Predictions of a model fitted to DFT for known or invented materials (not simulated directly):

| Crystal | Space group | Functional | Remark | Result |
|---|---|---|---|---|
| melt-quenched amorphous Nb0.53Ge0.37Hf0.1O2.27 | - | ML-r²SCAN with HSE06's shift | a learned potential made the glass; this method failed a lab check | estimated optical gap E_opt from Tauc extrapolation 4.49 eV |
| cubic ordered SrSe0.25S0.75 | Pm-3m, cubic | ML-r²SCAN+rVV10 | - | hole mass 0.84 m_e |